Estimates, from a fitted model

# ML-estimated static dielectric constant; ML-estimated thermal conductivity k [W/(m K)]; ML-estimated melting point [K]; ML-estimated rigidity modulus [gigapascals]; ML-estimated enthalpy of formation ΔH_f [eV/atom]
Ba0.7Sr0.3ZrO3 (I4/mcm): 48.2 3.17 2658 93 -3.68
H36 Mo6 Nd2 O42 Te1: 7.2 1.49 620 13.6 -1.44
Co1 Gd1 O3: 18.2 5.6 2041 93 -2.59
RbPZnO4: 6.4 1.68 1217 21.3 -2.47
Ba1 Ge3 Hf1 O9: 9.3 2.30 1845 43.7 -2.60
Pb0.95Ba0.05HfO3: 103 2.09 1937 72 -2.76
Ag1 Ga3 S2 Se2 Te1: 10.3 0.70 1150 21.1 -0.67
YTi0.3NbIr0.7O6: 21.5 2.00 1766 61 -2.78
PbZr0.87Ru0.13O3: 94 1.75 1720 50 -2.52
CsY2Ag3Se5: 13.8 0.61 1326 21.8 -1.28
ErSbRuO6: 15.6 4.49 1734 68 -2.19
As0.7P0.3I3: 9.4 0.56 388 5.9 -0.13
Cl1 Ge2 Nd3 O8: 12.8 2.25 1920 46.5 -2.99
Ba2Yb0.7La0.3NbCe0.018O6.04: 36.7 2.45 2423 66 -3.46
Sr0.8Mg0.2HfN2: 59 4.64 2440 118 -1.64
Ba1.92Nd0.04Ce0.034V0.006MgGe2O7: 8.8 2.00 1767 36.5 -2.73
MnO0.9S0.1: 19.3 3.99 1864 53 -1.93
F3 Li1 Ni1: 6.8 4.29 1261 45.2 -2.61
Rb2Cd2Se3O12: 7.3 1.48 976 17.9 -1.27
Ag1 Bi1 O2: 18.5 1.75 1201 19.8 -0.85
Al2 O7 Pb2: 16.8 4.66 1551 82 -2.01
Ba3Ca4Nb2MoO15: 24.8 1.38 1959 51 -3.11
ZnBiO3: 28.4 2.07 1219 41.5 -1.33
orthorhombic LaAs0.81Zn0.19O3 (Pnma): 16.1 1.64 1501 41.8 -2.74